Estimates, from a fitted model

The ML-estimated refractive index n of LiSi2BiO6 at room temperature is 1.78.
Summary
Sr1.03Mn0.84Cd0.092Ca0.023Fe0.015C2O6
ML-estimated refractive index: 1.66